Machine-learning estimates, not calculations

compound	symmetry	case	method	remark	result
3C-SiC	F-43m	Se on Si's site next to interstitial Li	surrogate HSE06 hybrid DFT	-	E_b (positive if bound) for (Se_Si-Li_i)⁰ from Se_Si⁺ + Li_i⁺ + 2 e⁻ 0.36 eV
HfO2	Pca21	selenium–silicon defect pair (Se_O–Si_Hf)	estimated HSE06 hybrid DFT	shallow levels aren't counted	trap level E_t − E_v (2−/0) 5.28 eV
α-quartz SiO2	-	tellurium diffusing interstitially, neutral charge state	ML-predicted r2SCAN meta-GGA	-	migration barrier 0.55 eV
tetragonal SrTiO3	I4/mcm	Fe on Ti's site next to In on Sr's site	surrogate HSE06 hybrid DFT	-	E_b (positive if bound) for (Fe_Ti-In_Sr)²⁺ from Fe_Ti⁺ + In_Sr⁺ 0 eV
AlN	-	manganese–sodium defect pair (Mn_Al–Na_Al)	surrogate HSE06 hybrid DFT	-	E_b (positive if bound) for (Mn_Al-Na_Al)⁻ from Mn_Al⁰ + Na_Al⁻ 1.12 eV
cubic diamond (C)	-	nitrogen–cobalt defect pair (N_C–Co_i)	ML-predicted HSE06 hybrid DFT	-	E_b (positive if bound) for neutral pair from neutral constituents 2.88 eV
Ge	-	diffusion of the Cl_Ge-V_Ge complex, 1- charge state	surrogate r2SCAN meta-GGA	-	migration barrier 1.48 eV
HfZrO4	Pc	fluorine–silicon defect pair (F_O–Si_Zr), ordered alloy	ML-predicted HSE06 hybrid DFT	shallow levels aren't counted	trap level E_t − E_v (3−/−) 5.24 eV
corundum Al2O3	-	tungsten diffusing interstitially, 6+ charge state	ML-predicted HSE06 hybrid DFT	-	migration barrier 4.88 eV
β-Si3N4	-	aluminum–iodine defect pair (Al_Si–I_N)	estimated HSE06 hybrid DFT	-	E_b (positive if bound) for Fermi energy at the valence band edge 1.07 eV
cubic Y2O3	-	tellurium–vacancy defect pair (Te_O–V_O)	ML-HSE06 hybrid DFT	-	E_b (positive if bound) for Fermi energy at mid-gap 1.37 eV
beta-Ga2O3	-	barium–carbon defect pair (Ba_Ga–C_O)	ML-HSE06 hybrid DFT	-	E_b (positive if bound) for (Ba_Ga-C_O)⁰ from Ba_Ga⁻ + C_O⁺ 1.34 eV
CuAu-I ordered InGaAs2	P-4m2	silver–vacancy defect pair (Ag_In–V_Ga), ordered alloy	surrogate HSE06 hybrid DFT	-	E_b (positive if bound) for neutral pair from neutral constituents 0.67 eV
diamond cubic Si	Fd-3m	Pd on Si's site next to interstitial Be	ML-estimated HSE06 hybrid DFT	shallow levels aren't counted	trap level E_t − E_v (−/0) 0.91 eV
bixbyite In2O3	-	gallium–strontium defect pair (Ga_In–Sr_In)	surrogate HSE06 hybrid DFT	shallow levels aren't counted	trap level E_t − E_v (0/+) 0.45 eV
ZnO	-	magnesium–magnesium defect pair (Mg_Zn–Mg_Zn)	ML-HSE06 hybrid DFT	-	E_b (positive if bound) for (Mg_Zn-Mg_Zn)⁰ from Mg_Zn⁰ + Mg_Zn⁰ -0.01 eV
rutile GeO2	-	carbon–copper defect pair (C_O–Cu_i)	estimated HSE06 hybrid DFT	-	E_b (positive if bound) for Fermi energy at the valence band edge -3.12 eV
HfSiO4	I41/amd	sodium–zirconium defect pair (Na_Si–Zr_Si)	surrogate HSE06 hybrid DFT	shallow levels aren't counted	trap level E_t − E_v (−/0) 1.43 eV
BN	F-43m	carbon–magnesium defect pair (C_N–Mg_B)	ML-predicted HSE06 hybrid DFT	-	E_b (positive if bound) for (C_N-Mg_B)³⁺ from C_N⁺ + Mg_B⁺ + h⁺ 1.68 eV
monoclinic ZrO2	-	arsenic–oxygen defect pair (As_Zr–O_Zr)	ML-HSE06 hybrid DFT	-	E_b (positive if bound) for neutral pair from neutral constituents 1.07 eV